Estimated by a model fitted to DFT

bixbyite indium oxide, (Mo$_\text{In}$ + Cd$_\text{In}$) complex / ML-HSE06 hybrid DFT / binding energy (positive if they attract) (between neutral defects): 2.58 eV
periclase (magnesium oxide), (F$_\text{i}$ + B$_\text{Mg}$) complex / ML-HSE06 hybrid DFT / binding energy (positive if they attract) (B_Mg(+1) + F_i(-1) → B_Mg–F_i(0)): 1.69 eV
InGaZnO$_{4}$ (IGZO) (P2/m, no. 10), (Ti$_\text{In}$ + Sn$_\text{In}$) complex, chemically ordered alloy / ML-estimated HSE06 hybrid DFT / binding energy (positive if they attract) (Sn_In(+1) + Ti_In(+1) → Sn_In–Ti_In(+2)): -0.31 eV
HfZrO$_{4}$ (HZO) (Pc, no. 7), (Li$_\text{i}$ + S$_\text{O}$) complex, chemically ordered alloy / ML-HSE06 hybrid DFT / binding energy (positive if they attract) (between neutral defects): 0.21 eV
HfO$_{2}$ (hafnium oxide) (Pca2$_{1}$, no. 29), (Cu$_\text{i}$ + Ta$_\text{Hf}$) complex / estimated HSE06 hybrid DFT / binding energy (positive if they attract) (Ta_Hf(-3) + Cu_i(-1) → Ta_Hf–Cu_i(-4)): 0.78 eV
diamond cubic Si (Fd-3m), Pt on Si's site next to interstitial Cl / estimated HSE06 hybrid DFT / binding energy (positive if they attract) (Fermi level at the conduction band's bottom): 1.37 eV
rutile titanium dioxide, (Cl$_\text{O}$ + B$_\text{Ti}$) complex / estimated HSE06 hybrid DFT / binding energy (positive if they attract) (B_Ti(-1) + Cl_O(+3) → B_Ti–Cl_O(+2)): 1.39 eV
beta-silicon nitride, (H$_\text{i}$ + Sr$_\text{Si}$) complex / ML-predicted HSE06 hybrid DFT / binding energy (positive if they attract) (Fermi level at mid-gap): 2.57 eV
diamond-cubic germanium (Fd$\bar{3}$m, no. 227), (O$_\text{i}$ + O$_\text{i}$) complex / ML-estimated HSE06 hybrid DFT / binding energy (positive if they attract) (O_i(0) + O_i(0) → O_i–O_i(0)): 0.6 eV
alpha-gallium nitride, (Ga$_\text{i}$ + Fe$_\text{i}$) complex / ML-predicted HSE06 hybrid DFT / binding energy (positive if they attract) (Fermi level at the valence band's top): -1.98 eV
wurtzite beryllium oxide, (Li$_\text{Be}$ + C$_\text{Be}$) complex / ML-HSE06 hybrid DFT / binding energy (positive if they attract) (between neutral defects): 4.83 eV
rutile tin dioxide, (Na$_\text{Sn}$ + Ca$_\text{Sn}$) complex / ML-estimated HSE06 hybrid DFT / binding energy (positive if they attract) (Fermi level at the valence band's top): 1.67 eV
hexagonal lanthanum oxide, (S$_\text{O}$ + La$_\text{O}$) complex / estimated HSE06 hybrid DFT / binding energy (positive if they attract) (La_O(+3) + S_O(0) → La_O–S_O(+3)): 1.04 eV
cubic diamond (carbon), (Co$_\text{i}$ + Al$_\text{C}$) complex / surrogate HSE06 hybrid DFT / binding energy (positive if they attract) (Al_C(0) + Co_i(+1) → Al_C–Co_i(+1)): 1.07 eV
α-alumina (R$\bar{3}$c, no. 167), (Cr$_\text{i}$ + Li$_\text{Al}$) complex / ML-predicted HSE06 hybrid DFT / binding energy (positive if they attract) (Li_Al(-1) + Cr_i(+3) → Li_Al–Cr_i(+2)): 2.71 eV
zircon-type ZrSiO$_{4}$, (P$_\text{Si}$ + Mg$_\text{Zr}$) complex / ML-HSE06 hybrid DFT / binding energy (positive if they attract) (Mg_Zr(-2) + P_Si(-1) → Mg_Zr–P_Si(-3)): -0.18 eV
zinc-blende InP (F-43m), As on In's site next to interstitial Mn / ML-predicted HSE06 hybrid DFT / binding energy (positive if they attract) (between neutral defects): 0.74 eV
zinc-blende SiGe (F-43m), Al on Ge's site next to interstitial F, an ordered alloy / ML-estimated HSE06 hybrid DFT / binding energy (positive if they attract) (Al_Ge(-1) + F_i(-1) → Al_Ge–F_i(-2)): -0.04 eV
wurtzite zinc oxide (P6$_{3}$mc, no. 186), (P$_\text{Zn}$ + O$_\text{Zn}$) complex / ML-predicted HSE06 hybrid DFT / binding energy (positive if they attract) (Fermi level at the valence band's top): -0.84 eV
3C-gallium phosphide, (C$_\text{i}$ + C$_\text{i}$) complex / surrogate HSE06 hybrid DFT / binding energy (positive if they attract) (C_i(-1) + C_i(-1) → C_i–C_i(-2)): 2.33 eV
monoclinic zirconia, (O$_\text{i}$ + N$_\text{i}$) complex / estimated HSE06 hybrid DFT / binding energy (positive if they attract) (N_i(+2) + O_i(0) → N_i–O_i(+2)): 0.6 eV
4H-silicon carbide, (Mn$_\text{i}$ + Be$_\text{Si}$) complex / ML-predicted HSE06 hybrid DFT / binding energy (positive if they attract) (Fermi level at the conduction band's bottom): 1.3 eV
cubic gallium arsenide, (Fe$_\text{i}$ + Cu$_\text{i}$) complex / ML-estimated HSE06 hybrid DFT / binding energy (positive if they attract) (Cu_i(-1) + Fe_i(0) → Cu_i–Fe_i(-1)): 0.42 eV
cuprite (cuprous oxide), complex of interstitial vanadium and an I-on-O substitution / surrogate HSE06 hybrid DFT / binding energy (positive if they attract) (I_O(+1) + vanadium_i(+2) → I_O–vanadium_i(+3)): -0.83 eV
wurtzite aluminum nitride (P6$_{3}$mc, no. 186), (V$_\text{Al}$ + As$_\text{N}$) complex / ML-predicted HSE06 hybrid DFT / binding energy (positive if they attract) (between neutral defects): 4.35 eV
zincblende ZnSe, B replacing Zn adjacent to P replacing Zn / surrogate HSE06 hybrid DFT / binding energy (positive if they attract) (B_Zn(+1) + P_Zn(-1) → B_Zn–P_Zn(0)): 0.79 eV
2H-tungsten diselenide, (Li$_\text{W}$ + In$_\text{W}$) complex / ML-HSE06 hybrid DFT / binding energy (positive if they attract) (In_W(-1) + Li_W(-1) → In_W–Li_W(-2)): 0.51 eV
HfSiO4 (I41/amd), Nb on Hf's site next to P on Si's site / surrogate HSE06 hybrid DFT / binding energy (positive if they attract) (Fermi level at the conduction band's bottom): -1.12 eV
hexagonal boron nitride, (Na$_\text{i}$ + F$_\text{N}$) complex / estimated HSE06 hybrid DFT / binding energy (positive if they attract) (between neutral defects): 2.27 eV
CaF2 (Fm-3m), S on F's site next to Zr on Ca's site / estimated HSE06 hybrid DFT / binding energy (positive if they attract) (S_F(-1) + Zr_Ca(+1) → S_F–Zr_Ca(0)): 1.42 eV
tungstenite (tungsten disulfide) (P6$_{3}$/mmc, no. 194), (Si$_\text{W}$ + Nb$_\text{W}$) complex / ML-HSE06 hybrid DFT / binding energy (positive if they attract) (Nb_W(-1) + Si_W(-1) → Nb_W–Si_W(-2)): -0.49 eV
2H-molybdenum disulfide, (Te$_\text{S}$ + Hf$_\text{Mo}$) complex / estimated HSE06 hybrid DFT / binding energy (positive if they attract) (Hf_Mo(-2) + Te_S(0) → Hf_Mo–Te_S(-2)): 0.09 eV